Estimates, from a fitted model

For each compound: ML-estimated total thermal conductivity [W m⁻¹ K⁻¹]; ML-estimated Debye characteristic temperature [K]; ML-estimated highest phonon frequency [wavenumbers]; ML-estimated volume per atom [Å^3]
HoSbS (Pnma): 11.4, 270, 269, 23
Bi3Li5Ba3Sb2S13: 0.64, 230, 375, 24
Si0.948Al0.064O2H0.0126K0.0054: 5.2, 620, 1235, 13.2
CuCsI2 (I4/mcm): 0.419, 120, 141, 39
ZrAsRh: 6.2, 370, 269, 16.3
Rb3AsS3: 0.75, 170, 372, 32
SnBaS3 (Pm-3m): 1.44, 300, 316, 24
Ba3Ag2Te4 (Ibam): 0.80, 170, 143, 35
Na4Sb2N3O9F7: 1.21, 270, 1333, 13.4
LaAsSe2O: 1.45, 220, 531, 23
GeNb4S4: 3.41, 350, 420, 18.2
Ba0.6Cu0.4F2: 1.68, 270, 527, 14.7
Cd0.8Ce0.0306Pr0.0052F2.2: 1.84, 270, 504, 13.6
ordered Cd2Sn0.75Si0.25: 16.6, 190, 185, 25
NaLuW2O8: 2.85, 320, 924, 12.2
BCoIn: 26.9, 410, 685, 12.4